{"compound": "Nb1 Ta2 W3(100)", "space_group": "Cmmm, no. 65", "method": "ML-r2SCAN", "work function [eV]": 4.79}
{"compound": "Ge5 N8 S1 W1", "space_group": "Pna21, no. 33", "system": "O substitutional on S", "method": "ML-r²SCAN with HSE06 band edges", "remark": "further charges may be stable", "trap level Et − Ev (0/-1) [eV]": 3.14}
{"compound": "Ba6 Si1 Zn5", "space_group": "Cmmm, no. 65", "method": "ML-r2SCAN", "B0 [GPa]": 24.1}
{"compound": "Ir(111) bonded to Nb2C(0001) (anti-CdI2 type)", "method": "ML-r²SCAN+rVV10", "remark": "this method failed a lab check", "work of separation (WoS) [J m-2]": 6.28}
{"compound": "CuScSnTe2Se", "space_group": "Cmcm", "method": "ML-rev-vdW-DF2", "estimated band gap Eg [eV]": 0.33}
{"compound": "Zn2Cu3Ni5Sb5Pd5", "space_group": "Pmmm", "system": "(114) surface", "method": "ML-r2SCAN", "work function [eV]": 4.73}
{"compound": "La1 Mg1 O4 Y1", "space_group": "P212121, no. 19", "system": "at 300 K", "method": "ML-r2SCAN", "monoisotopic lattice thermal conductivity [W/m-K]": 2.98}
{"compound": "Al3Sc(111) on TiAl-ended Ti3AlN(001) (antiperovskite structure)", "method": "ML-r²SCAN+rVV10", "remark": "this method failed a lab check", "work of separation (WoS) [J m-2]": 2.56}
{"compound": "Rh3Te2/Si(110) Schottky junction, with Mg segregation", "method": "ML-r²SCAN with HSE06 band edges", "remark": "this method failed a lab check", "Schottky barrier height for electrons [eV]": 0.59}
{"compound": "Ba3TlBi2H7O13", "space_group": "P1", "method": "ML-r2SCAN", "isotopically pure average lattice thermal conductivity at 300 K (r2SCAN, BTE) [W/m-K]": 1.09}
{"compound": "melt-quenched amorphous H56C20Si17O7 (mass density 2.254 g cm⁻³)", "method": "ML-r²SCAN+rVV10", "remark": "a learned potential made the glass", "Young's modulus of elasticity [GPa]": 112}
{"compound": "Sb1 Se3 Te1", "space_group": "P21/c, no. 14", "method": "ML-r²SCAN+rVV10", "effective mass of a hole (m*h) [m0]": 0.54}